Ba2HfTa3 (Fmmm) was studied in ML-r2SCAN, where its colour CIELAB (L*) equals 75.3.
The (11-2) facet of lithium disilicate (P21/c) was studied in ML-r2SCAN, where its tensile surface stress averaged over directions equals 0.05 N/m.
AlInAs3P (P-31m) was studied in ML-r2SCAN+rVV10, where its electron mass (in the ab plane) equals 0.281 m_e.
Within ML-r2SCAN, ordered Ba2.5Sr2.5AlIr2O11 (Fmm2) is found to have a formation energy with spin-orbit coupling of -2.47 eV/atom.
Y6PdP2Se3 (C2/m) was studied in ML-r2SCAN, where its lowest plasma frequency equals 1.92 eV.
Ca2NiF6 (P42/mnm) was studied in ML-r2SCAN, where its highest phonon frequency equals 530 cm-1.
Within ML-r2SCAN+rVV10, CrNb3S8 (P-3m1) is found to have a magnetisation of 0.022 T.
Sr2ScZn2Bi4 (C2/m) was studied in ML-r2SCAN+rVV10 (remark: probably metallic, and in good metals electrons carry most of the heat), where its minimum lattice thermal conductivity equals 0.373 W/(m K).